ML estimates for possibly hypothetical materials (not first-principles results)

[ML-r2SCAN] Ca5Au2 deposited on InAlAs2 (001): interface energy = -1.35 J/m²
[ML-r2SCAN] ScGa on GaSb(001): interface energy = 0.18 J/m²
[ML-r2SCAN] Nb2Se on GaN(10-10): interface energy = 0.99 J/m²
[ML-r2SCAN] MgY deposited on ZnO (10-10): interface energy = -6.63 J/m²